Machine-learning estimates, not calculations

Fm-3m DyH2(111) on Pm-3m Sc3InN(100) by ML-r2SCAN+rVV10 → separation work 1.66 J m-2
Fm$\bar{3}$m ZrO$_{2}$(110) with a Fm$\bar{3}$m Mg$_{2}$Ge(110) overlayer by ML-r2SCAN+rVV10 → separation work 1.68 J m-2
Fm$\bar{3}$m HfN(100) with a Pm$\bar{3}$m TbHg(111) overlayer by ML-r2SCAN+rVV10 → separation work 2.18 J m-2
I4/mmm WSi$_{2}$(110) with an Im$\bar{3}$m Nb(111) overlayer by ML-r2SCAN+rVV10 → separation work 4.6 J m-2
R32 Ni3Se2(01-12) on Cmcm TiSi2(010) by ML-r2SCAN+rVV10 → separation work 2.16 J m-2
P$\bar{6}$m2 MoC(11$\bar{2}$0) with a Cmcm BaPd(010) overlayer by ML-r2SCAN+rVV10 → separation work 1.41 J m-2
Fm$\bar{3}$m Co$_{2}$MnSi(110) with a Cmce CoGe$_{2}$(201) overlayer by ML-r2SCAN+rVV10 → separation work 3.38 J m-2
I4/mcm CuAl$_{2}$(101) with a Fm$\bar{3}$m Ni(111) overlayer by ML-r2SCAN+rVV10 → separation work 3.63 J m-2
P4/nmm BiOCl(001) with a Fm$\bar{3}$m Ni(110) overlayer by ML-r2SCAN+rVV10 (remark: this method failed a lab check: work of separation) → separation work 0.88 J m-2
P$\bar{6}$m2 WN(10$\bar{1}$0) with a Fm$\bar{3}$m Rh$_{2}$P(100) overlayer by ML-r2SCAN+rVV10 → separation work 3.09 J m-2
Fm-3m Rh(111) on I-42d CuGaSe2(101) by ML-r2SCAN+rVV10 (remark: this method failed a lab check: work of separation) → separation work 2.03 J m-2
Fm$\bar{3}$m MgO(100) with a Fm$\bar{3}$m LaBi(100) overlayer by ML-r2SCAN+rVV10 (remark: this method failed a lab check: work of separation) → separation work 0.44 J m-2
F$\bar{4}$3m Li$_{2}$AgSb(100) with a P4$_{2}$/mnm IrO$_{2}$(110) overlayer by ML-r2SCAN+rVV10 (remark: this method failed a lab check: work of separation) → separation work 2.33 J m-2
P4/mmm TlAlF$_{4}$(001) with a P4$_{2}$/nmc ZrO$_{2}$(001) overlayer by ML-r2SCAN+rVV10 → separation work 0.35 J m-2
Fd-3m YIr2(111) on Fm-3m PtSn2(111) by ML-r2SCAN+rVV10 → separation work 2.55 J m-2
Fm$\bar{3}$m Pb(111) with an I4/mcm W$_{5}$Si$_{3}$(110) overlayer by ML-r2SCAN+rVV10 → separation work 2.25 J m-2
P$\bar{6}$m2 LiPd(10$\bar{1}$0) with a Pnma NiSi(001) overlayer by ML-r2SCAN+rVV10 → separation work 3.42 J m-2
F$\bar{4}$3m ZrCoBi(110) with a P6$_{3}$/mmc Hf(0001) overlayer by ML-r2SCAN+rVV10 (remark: this method failed a lab check: work of separation) → separation work 3.26 J m-2
C2/m CuAl(10-1) on Cmcm Ta3N5(001) by ML-r2SCAN+rVV10 (remark: this method failed a lab check: work of separation) → separation work 2.43 J m-2
P6$_{3}$/mmc Er(0001) with a P$\bar{3}$1m Ta$_{2}$N(11$\bar{2}$$\bar{1}$) overlayer by ML-r2SCAN+rVV10 → separation work 3.5 J m-2
Pnnm FeAs$_{2}$(001) with an Immm CsS(011) overlayer by ML-r2SCAN+rVV10 → separation work 0.78 J m-2
P$\bar{3}$1c Ti$_{6}$O(10$\bar{1}$0) with a P6$_{3}$/mmc Mo$_{2}$GaC(0001) overlayer by ML-r2SCAN+rVV10 → separation work 4.7 J m-2
Ir(111)/YB$_{2}$(10$\bar{1}$1) (aluminium diboride type) by ML-r2SCAN+rVV10 (remark: this method has passed no lab check, and failed one on pairs that react) → ideal work of separation (W$_{sep}$) 4.17 J m-2
C2/m CuAl(001) with a P6/mmm VB$_{2}$(10$\bar{1}$2) overlayer by ML-r2SCAN+rVV10 → separation work 3.66 J m-2
Ir(001)/N-terminated TaN(11$\bar{2}$1) (ε-TaN structure) by ML-r2SCAN+rVV10 (remark: this method has passed no lab check, and failed one on pairs that react) → ideal work of separation (W$_{sep}$) 4.13 J m-2
Pnma YF$_{3}$(010) with an I$\bar{4}$2d ZnSnSb$_{2}$(110) overlayer by ML-r2SCAN+rVV10 → separation work 0.29 J m-2
P4$_{2}$/mnm TaO$_{2}$(100) with a P6/mmm VB$_{2}$(10$\bar{1}$1) overlayer by ML-r2SCAN+rVV10 → separation work 1.38 J m-2
Fm$\bar{3}$m NiSi$_{2}$(110) with a Fm$\bar{3}$m Ni(100) overlayer by ML-r2SCAN+rVV10 → separation work 4.31 J m-2
Pmmn Cu$_{3}$Sn(021) with a Pnma PdGe(101) overlayer by ML-r2SCAN+rVV10 → separation work 2.26 J m-2
Fd$\bar{3}$m YPt$_{2}$(110) with a Fm$\bar{3}$m Pt(110) overlayer by ML-r2SCAN+rVV10 → separation work 4.62 J m-2
Fm$\bar{3}$m Ac(111) with a P6$_{3}$/mmc ScTe(10$\bar{1}$3) overlayer by ML-r2SCAN+rVV10 → separation work 1.45 J m-2
P6$_{3}$/mmc C(0001) with a Fm$\bar{3}$m Co(110) overlayer by ML-r2SCAN+rVV10 → separation work 0.7 J m-2